Surrogate-model predictions

formula & theory & remark & result \\
\hline
film of Tl (0001) on anatase-structured TiO$_2$ (101) & surrogate r²SCAN+rVV10 & this method failed a lab check: a work of adhesion's change between two substrates & ideal work of separation (W$_{sep}$) 0.5 J/m^2 \\
I4/mmm TiAl3(001) on P4/nmm Bi2OS2(001) & surrogate r²SCAN+rVV10 & this method failed a lab check: work of separation & separation work 1.9 J/m^2 \\
K(110) on Li2CO3(001) (zabuyelite structure) & surrogate r²SCAN+rVV10 & this method failed a lab check: a work of adhesion's change between two substrates & ideal work of separation (W$_{sep}$) 0.5 J/m^2 \\
hexagonal MoP (10$\bar{1}$1)/CrB-type TaB (001) interface & surrogate r²SCAN+rVV10 & - & separation work 5.9 J/m^2 \\